Estimated by a model fitted to DFT

{"compound": "Nb4AlC3(0001) on a Ru2Si(100) substrate", "method": "estimated r2SCAN+rVV10", "work of separation W_sep [J m-2]": 5.22}
{"compound": "Al(110) on a Sn(100) substrate", "method": "estimated r2SCAN+rVV10", "work of separation W_sep [J m-2]": 1.24}
{"compound": "Sm(0001) on a Ru4Si3(001) substrate", "method": "estimated r2SCAN+rVV10", "work of separation W_sep [J m-2]": 3.79}
{"compound": "body-centered cubic W(100) on a CuAl(10-1) substrate", "method": "estimated r2SCAN+rVV10", "work of separation W_sep [J m-2]": 4.42}
{"compound": "P4/nmm CuMnAs(001) on Cmc21 Bi2GeO5(100)", "method": "estimated r2SCAN+rVV10", "remark": "this method failed a lab check: work of separation", "work of separation W_sep [J m-2]": 1.61}
{"compound": "Fm-3m Au(100) on Pbam Ti9Se2(100)", "method": "estimated r2SCAN+rVV10", "work of separation W_sep [J m-2]": 4.03}
{"compound": "CoSi2(111) on a Rh(111) substrate", "method": "estimated r2SCAN+rVV10", "work of separation W_sep [J m-2]": 4.51}
{"compound": "Zr5Ge3(10-10) on a Zr5Si3(10-10) substrate", "method": "estimated r2SCAN+rVV10", "work of separation W_sep [J m-2]": 4.69}
{"compound": "LaRu2(110) on a Ru4Si3(001) substrate", "method": "estimated r2SCAN+rVV10", "work of separation W_sep [J m-2]": 4.49}
{"compound": "Cmcm VB(010) on Im-3m Na(111)", "method": "estimated r2SCAN+rVV10", "work of separation W_sep [J m-2]": 1.1}
{"compound": "TiW(110) [bcc (110)] on a TaB2(10-12) substrate", "method": "estimated r2SCAN+rVV10", "work of separation W_sep [J m-2]": 4.65}
{"compound": "Na2O(111) on a ZnO(0001)A substrate", "method": "estimated r2SCAN+rVV10", "work of separation W_sep [J m-2]": 1.24}
{"compound": "Ti3AlN(100) on a V(110) substrate", "method": "estimated r2SCAN+rVV10", "work of separation W_sep [J m-2]": 3.97}
{"compound": "Fm-3m CoSi2(110) on Fm-3m Cu(100)", "method": "estimated r2SCAN+rVV10", "work of separation W_sep [J m-2]": 3.29}
{"compound": "I4/mmm TaNi2(110) on Pm-3m HfRu(110)", "method": "estimated r2SCAN+rVV10", "work of separation W_sep [J m-2]": 4.68}
{"compound": "HfTe5(010) on a CaAgP(10-10) substrate", "method": "estimated r2SCAN+rVV10", "remark": "this method failed a lab check: work of separation", "work of separation W_sep [J m-2]": 0.76}
{"compound": "TiAl(001) on a SrO(100) substrate", "method": "estimated r2SCAN+rVV10", "remark": "this method failed a lab check: work of separation", "work of separation W_sep [J m-2]": 1.32}
{"compound": "SnO2(100) (rutile structure)/Ir(001) interface", "method": "estimated r2SCAN+rVV10", "remark": "this method failed a lab check: a work of adhesion's change between two substrates", "work of separation W_sep [J m-2]": 2.39}
{"compound": "Ca2GeO4(100) on a ZnO(10-10) substrate", "method": "estimated r2SCAN+rVV10", "work of separation W_sep [J m-2]": 1.82}
{"compound": "LiCl(110) (rock salt structure)/Pb(111) interface", "method": "estimated r2SCAN+rVV10", "remark": "this method failed a lab check: a work of adhesion's change between two substrates", "work of separation W_sep [J m-2]": 0.27}
{"compound": "Ti3AlN(110) on a Ru(0001) substrate", "method": "estimated r2SCAN+rVV10", "work of separation W_sep [J m-2]": 5.12}
{"compound": "Pm-3m Ni3Ge(110) on Cmcm CaTi2O4(021)", "method": "estimated r2SCAN+rVV10", "work of separation W_sep [J m-2]": 3.66}
{"compound": "I4/mmm Pt2Si(101) on R-3m PtCoO2(01-12)", "method": "estimated r2SCAN+rVV10", "work of separation W_sep [J m-2]": 1.76}
{"compound": "KCuO2(010) on a ZnO(0001)B substrate", "method": "estimated r2SCAN+rVV10", "work of separation W_sep [J m-2]": 1.26}